* Ge3 Hf2 O18 Ti1 V3 in P42nm, No. 102: ML-r2SCAN+U (remark: without LO-TO splitting) highest-frequency Γ mode without LO–TO splitting 856 cm-1
* LaCe3Sb4Te3Se in Cmc21: ML-r2SCAN+rVV10 (remark: without LO-TO splitting) highest-frequency Γ mode without LO–TO splitting 189 cm-1
* Be9 Po1 Se2 Te6 in Pm, No. 6: ML-r2SCAN+rVV10 (remark: without LO-TO splitting) highest-frequency Γ mode without LO–TO splitting 572 cm-1
* Cr3 Hg2 S8 V1 in R-3m, No. 166: ML-r2SCAN meta-GGA (remark: without LO-TO splitting) highest-frequency Γ mode without LO–TO splitting 378 cm-1